Formula  Space group  Method  Result
hexagonal P2 Sc3 Te1  P63/mmc, hexagonal  ML-r2SCAN  interband contribution to ε2 at 5 eV 8.9
SrYAgTe3  Cmcm  ML-r2SCAN+rVV10 shifted to the HSE06 gap  refractive index extrapolated to infinite wavelength 2.84